Estimated by a model fitted to DFT

ML-estimated r²SCAN+rVV10 predicts that the TiB2 (0001)/rhombohedral Ga2O3 (0001) interface (remark: this method failed a lab check: work of separation) has a work of separation of 3.6 J/m². ML-estimated r²SCAN+rVV10 predicts that the BaAg5 (10-10)/VB2 (10-12) interface has a work of separation of 2.5 J/m².